I4/mmm WSi2(101) on Pnma PdSi(011) / ML-r2SCAN+rVV10 (remark: this method failed a lab check) / work per unit area to separate the interface into two free surfaces: 2.58 J m-2
titanium diselenide (0001) [P-3m1]/aluminum nitride (0001)A [P63mc] interface / ML-r2SCAN+rVV10 (remark: this method failed a lab check) / work per unit area to separate the interface into two free surfaces: 1.22 J m-2
Ga2AsP(001) [P-4m2] [zincblende (100)]/gold(111) [Fm-3m] interface, lattice match 3 / ML-r2SCAN+rVV10 (remark: this method failed a lab check) / work per unit area to separate the interface into two free surfaces: 1.54 J m-2
PdHg(101) [P4/mmm]/platinum diselenide (0001) [P-3m1] interface / ML-r2SCAN+rVV10 (remark: this method failed a lab check) / work per unit area to separate the interface into two free surfaces: 0.87 J m-2